Estimated by a model fitted to DFT

Within ML-estimated r²SCAN+rVV10, a film of fcc Rh(111) on trigonal SrMg2N2(10-11) (remark: this method failed a lab check: work of separation) is found to have an ideal work of separation of 1.78 J m⁻².
C2/m Hf2Te(100) on Fm-3m ScB12(110) was studied in ML-estimated r²SCAN+rVV10, where its ideal work of separation equals 2.86 J m⁻².
a film of bcc V(111) on trigonal Ho2O2Se(0001) was studied in ML-estimated r²SCAN+rVV10 (remark: this method failed a lab check: work of separation), where its ideal work of separation equals 2.28 J m⁻².
Within ML-estimated r²SCAN+rVV10, a film of tetragonal Ta3B2(110) on rhombohedral Ni3C(10-14) is found to have an ideal work of separation of 5.2 J m⁻².